Calculated results with some random noise added

1. A-type lanthanum(III) oxide, native oxygen interstitial adjacent to a native oxygen interstitial ($\mathrm{O_{i}}$–$\mathrm{O_{i}}$): approximate HSE E$_b$ for ($\mathrm{O_{i}}$-$\mathrm{O_{i}}$)$^{×}$ formed from $\mathrm{O_{i}}^{×}$ + $\mathrm{O_{i}}^{×}$ (isolated defects minus complex) -0.53 eV
2. aluminum nitride, beryllium substituting for aluminum adjacent to a vacant aluminum site ($\mathrm{Be_{Al}}$–$\mathrm{Va_{Al}}$): approximate HSE (remark: Be_Al–v_Al(+1) can rearrange into a lower defect; the host may rearrange around Be_Al–v_Al(+1); Be_Al–v_Al can rearrange into a lower defect) charge-state transition level (+1/0) referenced to the VBM 1.62 eV
3. α-aluminium oxide, calcium substituting for aluminum adjacent to nitrogen substituting for oxygen ($\mathrm{Ca_{Al}}$–$\mathrm{N_{O}}$): approximate HSE E$_b$ for neutral defects (isolated defects minus complex) 1.25 eV
4. zinc-blende ZnS [F-43m], diffusion of interstitial beryllium, charge state +2: approximate HSE E$_{mig}$ for 3D diffusion 1.49 eV
5. anatase TiO2 [I41/amd], Al on Ti's site next to Nb on Ti's site: approximate HSE (remark: the host may rearrange around Al_Ti–Nb_Ti(+2)) charge-state transition level (+2/+1) referenced to the VBM 0.81 eV
6. monoclinic HfO2 [P21/c], S on O's site next to interstitial F: approximate HSE (remark: S_O–F_i(+3) can rearrange into a lower defect; S_O–F_i can rearrange into a lower defect; the host may rearrange around S_O–F_i(+3); F_i can rearrange into a lower defect) E$_b$ for ($\mathrm{S_{O}}$-$\mathrm{F_{i}}$)$^{•••}$ formed from $\mathrm{S_{O}}^{••••}$ + $\mathrm{F_{i}}$′ (isolated defects minus complex) 2.62 eV
7. 4H-silicon carbide [P6$_3$mc], gallium substituting for silicon adjacent to an oxygen interstitial defect ($\mathrm{Ga_{Si}}$–$\mathrm{O_{i}}$): approximate HSE E$_b$ for E$_F$ at the VBM (isolated defects minus complex) 1.44 eV
8. CuAu-I ordered In$_{0.5}$Ga$_{0.5}$As, hydrogen interstitial defect adjacent to a hydrogen interstitial defect ($\mathrm{H_{i}}$–$\mathrm{H_{i}}$), ordered arrangement of the alloy atoms: approximate HSE E$_b$ for E$_F$ at the CBM (isolated defects minus complex) 1.13 eV
9. ordered Hf$_{0.5}$Zr$_{0.5}$O$_2$ [Pc], lanthanum substituting for hafnium adjacent to a vacant oxygen site ($\mathrm{La_{Hf}}$–$\mathrm{Va_{O}}$), ordered arrangement of the alloy atoms: approximate HSE E$_b$ for ($\mathrm{La_{Hf}}$-$\mathrm{Va_{O}}$)′′ formed from $\mathrm{La_{Hf}}$′ + $\mathrm{Va_{O}}$′ (isolated defects minus complex) 0.52 eV
10. cuprite dicopper oxide [Pn-3m], diffusion of interstitial nickel, charge state 0: approximate r²SCAN (remark: At the highest saddle the closed shell isn't the lowest electronic state) E$_{mig}$ for 3D diffusion 0.54 eV
11. germanium, bismuth on a lattice site adjacent to a hydrogen interstitial defect ($\mathrm{Bi_{Ge}}$–$\mathrm{H_{i}}$): approximate HSE E$_b$ for ($\mathrm{Bi_{Ge}}$-$\mathrm{H_{i}}$)$^{×}$ formed from $\mathrm{Bi_{Ge}}^{•}$ + $\mathrm{H_{i}}$′ (isolated defects minus complex) 1.12 eV
12. 2H-MoS2 [P63/mmc], Re on Mo's site next to Se on S's site: approximate HSE charge-state transition level (0/-1) referenced to the VBM 1 eV